Estimated by a model fitted to DFT

Compound, Theory, Remark, Work of separation [J/m²]
cubic CoSi(111)/cubic YH2(111), ML-r²SCAN+rVV10, -, 3.3
Fm-3m HoTe(100) on P-3m1 HfS2(0001), ML-r²SCAN+rVV10, this method failed a lab check: work of separation, 0.7
tetragonal Hf5Te4(110)/stannite Cu2CdSnTe4(101), ML-r²SCAN+rVV10, this method failed a lab check: work of separation, 1
Nb(110) in contact with Ta-terminated ε-Fe2N-structured Ta2N(0001), ML-r²SCAN+rVV10, "this method has passed no lab check, and failed one on pairs that react", 5.5
Ce(111) in contact with Ta-terminated aluminium diboride-structured TaB2(0001), ML-r²SCAN+rVV10, "this method has passed no lab check, and failed one on pairs that react", 3.6
β-TeO3(01-12)/rhombohedral AlF3(01-12), ML-r²SCAN+rVV10, -, 2.5
orthorhombic BaAg2(011)/orthorhombic Nb2C(201), ML-r²SCAN+rVV10, -, 1.9
I4/mcm Ta5Si3(101) on P21/c MoO2(10-1), ML-r²SCAN+rVV10, -, 2.9
hexagonal Co(10-11)/D022 NbGa3(001), ML-r²SCAN+rVV10, -, 3.7
cubic RhSi(110)/cubic BaS(100), ML-r²SCAN+rVV10, this method failed a lab check: work of separation, 0.9
hexagonal PtSn(10-10)/fcc Pt(111), ML-r²SCAN+rVV10, -, 2.8
P6222 NbGe2(0001) on P-3m1 Li2CeP2(0001), ML-r²SCAN+rVV10, this method failed a lab check: work of separation, 1.1
P63mc AlN(0001)A on Fm-3m Ar(111), ML-r²SCAN+rVV10, -, 0
Os(0001) in contact with SrO-terminated cubic perovskite-structured SrTiO3(001), ML-r²SCAN+rVV10, this method failed a lab check: a work of adhesion's change between two substrates, 0.8
orthorhombic CoB(210)/orthorhombic SrNbO3(010), ML-r²SCAN+rVV10, -, 2.5
fcc Au(111)/tetragonal AgLaOS(001), ML-r²SCAN+rVV10, this method failed a lab check: work of separation, 1.5
Pm-3m SrHg(110) on Ccce AuSn4(001), ML-r²SCAN+rVV10, -, 1.6
rhombohedral NaHoS2(10-14)/Ruddlesden-Popper Ca3Ti2O7(100), ML-r²SCAN+rVV10, -, 1.3
B2 HoRh(110)/trigonal GaPO4(0001), ML-r²SCAN+rVV10, this method failed a lab check: work of separation, 2.9
Rh(001) on LaInO3(100) (orthorhombic perovskite structure), ML-r²SCAN+rVV10, this method failed a lab check: a work of adhesion's change between two substrates, 2.1
C15 PrMg2(110)/fcc Cu(111), ML-r²SCAN+rVV10, -, 2.6
hexagonal Nb4AlC3(0001)/TiSi2-type RuAl2(001), ML-r²SCAN+rVV10, this method failed a lab check: work of separation, 4.3
C15 YPt2(111)/cubic CoSi2(110), ML-r²SCAN+rVV10, -, 3.5
monoclinic Nb6C5(11-1)/orthorhombic Mo2C(101), ML-r²SCAN+rVV10, -, 4.2
Fd-3m LiZn(100) on P-6m2 MoP(0001), ML-r²SCAN+rVV10, -, 3
orthorhombic Sr2Nb2O7(010)/perovskite GdScO3(100), ML-r²SCAN+rVV10, -, 1.3
tetragonal TiAl3(001)/antifluorite Li2O(111), ML-r²SCAN+rVV10, this method failed a lab check: work of separation, 0.8
orthorhombic Pt3Ge2(001)/fcc Pd(100), ML-r²SCAN+rVV10, -, 3.3
hexagonal Ti2InN(0001)/hexagonal WC(10-11), ML-r²SCAN+rVV10, -, 5.2
Fd-3m PrPt2(110) on Pna21 MgSiN2(010), ML-r²SCAN+rVV10, this method failed a lab check: work of separation, 2.1
hexagonal Co(0001)/rhombohedral Ca2AsI(0001), ML-r²SCAN+rVV10, this method failed a lab check: work of separation, 0.5
orthorhombic HfSi(210)/cubic ZnS(110), ML-r²SCAN+rVV10, this method failed a lab check: work of separation, 1